TiGa3 in contact with beryllium telluride (110) | ML-r2SCAN with HSE06 band edges (remark: this method failed a lab check) | n-type barrier height: 1.71 eV
Si4As3 [R-3m], As and Si on each other's sites, charge: 0 | ML-r2SCAN+rVV10 | antisite pair formation energy (nearby sites): 0.56 eV